Estimates for ideal, clean interfaces

1. Al5C3N(0001) (P63/mmc) with a Gd2BiO2(001) (I4/mmm) overlayer: surrogate r2SCAN+rVV10 (remark: this method failed a lab check: work of separation) work of separation 1.49 J/m²
2. Ir(001) bonded to trigonal boria-structured B2O3(01−11): surrogate r2SCAN+rVV10 (remark: this method failed a lab check: a work of adhesion's change between two substrates) work of separation 0.48 J/m²
3. Cu3Au(111) bonded to aluminium diboride-structured YB2(10−11): surrogate r2SCAN+rVV10 (remark: this method has passed no lab check, and failed one on pairs that react) work of separation 2.8 J/m²
4. I4/mmm MoSi2(110) on R-3m Bi4Te3(10-14): surrogate r2SCAN+rVV10 (remark: this method failed a lab check: work of separation) work of separation 1.4 J/m²